Machine-learning estimates, not calculations

rutile GeO2, Ge-site Nb with an adjacent Ge vacancy in the -3 charge state by surrogate r2SCAN → long-range migration barrier 3.31 eV
3C-SiC, Ca on Si's site next to a vacancy of Si by estimated HSE06 (remark: shallow levels aren't counted) → transition level above valence band (+1/0) 0.26 eV
ZrO2, Be_Zr bound to a nearest-neighbour Zr vacancy with charge -6, monoclinic by ML-r2SCAN → kinetic barrier to long-range diffusion 1.83 eV
zinc-blende GaAs [F-43m], C_As-Cl_As complex by ML-HSE06 → energy gain upon C_As(-1) + Cl_As(+1) → C_As–Cl_As(0) 0.4 eV
polar orthorhombic HfO2 [Pca21], Ta_Hf substitution paired with an extra, interstitial Li atom by surrogate HSE06 → association energy for Ta_Hf(-3) + Li_i(+1) → Ta_Hf–Li_i(-2) 1.22 eV
HfSiO4 [I41/amd], nearest-neighbor pair of scandium replacing a silicon atom and a lanthanum atom occupying a silicon site by ML-estimated HSE06 (remark: shallow levels aren't counted) → CBM-referenced depth of ε(+2/+1) 7.06 eV
B1 MgO, F replacing an O atom next to interstitial Cr by ML-HSE06 (remark: shallow levels aren't counted) → transition level for +1/0 relative to the VBM 6.26 eV
WSe2 [P63/mmc], Sn migration by the interstitial mechanism, bulk 2H, charge +2 by ML-HSE06 → diffusion barrier 1.54 eV
wurtzite AlN [P63mc], Nb atom occupying an Al site next to a N atom at an interstitial site by ML-HSE06 (remark: shallow levels aren't counted) → thermodynamic charge transition level (+1/0) from the valence band 3.71 eV
zinc-blende GaP, nearest-neighbor pair of an extra, interstitial Li atom and a Ta atom occupying a Ga site by ML-estimated HSE06 → binding energy in the neutral charge state 0.66 eV
bixbyite In2O3, 1NN complex of the Mn-on-In substitution with one Li atom in an interstitial position by ML-estimated HSE06 (remark: shallow levels aren't counted) → (+3/+2) level measured from the valence band maximum 0.21 eV
wurtzite GaN [P63mc], Cl at a N site next to Ge on the Ga site by ML-estimated HSE06 → charge-neutral pair binding energy 0.55 eV
β-Si3N4, Ge on Si's site next to S on N's site by estimated HSE06 (remark: shallow levels aren't counted) → position of the -1/-3 level above the VBM 5.56 eV
theta-Al2O3 [C2/m], interstitial H adjacent to P on the Al sublattice by surrogate HSE06 → binding energy (positive if they attract) (P_Al(0) + H_i(-1) → P_Al–H_i(-1)) 1.03 eV
diamond, complex of the V_C defect and Ge on the C sublattice at nearest-neighbour separation by estimated HSE06 (remark: shallow levels aren't counted) → 0/-1 thermodynamic level (from VBM) 1.85 eV
diamond cubic Si [Fd-3m], one Li atom in an interstitial position and the Se-on-Si substitution side by side by ML-HSE06 → complex binding energy with E_F at the conduction band's bottom 0.54 eV
bulk 2H-WS2, Ca at a site normally held by W paired with Re on the W sublattice at nearest-neighbour distance by ML-predicted HSE06 (remark: shallow levels aren't counted) → ε(0/-1) − E_V 0.21 eV
anatase TiO2, N-on-O substitution paired with Si on the Ti sublattice at nearest-neighbour distance by surrogate HSE06 (remark: shallow levels aren't counted) → ε(+5/-1) referenced to the valence band edge 2.3 eV
bixbyite Y2O3, 1NN complex of one Cu atom in place of a host Y atom with a single Be atom replacing Y by ML-HSE06 (remark: shallow levels aren't counted) → +1/0 transition level relative to the CBM (downward) 4.5 eV
hexagonal La2O3, complex of a Mn atom occupying a La site and a vacancy on the La site by surrogate HSE06 → binding energy of the +2 complex 0.71 eV
CaF2 [Fm-3m], complex of interstitial Cu and an extra, interstitial H atom by ML-estimated HSE06 → charge-conserving binding energy for Cu_i(+1) + H_i(+1) → Cu_i–H_i(+2) -0.07 eV
SnO [P4/nmm], In migration by the interstitial mechanism, tetragonal, charge +3 by ML-estimated HSE06 → migration barrier 0.77 eV
crystalline InGaZnO4, with Ga and Zn ordered in rows, Mg_Ga substitution next to Zr replacing a Zn atom by ML-HSE06 → neutral complex dissociation energy 3.34 eV
ZnS [F-43m], interstitial Sn atom in charge state 0, zinc-blende by estimated HSE06 → migration enthalpy 0.76 eV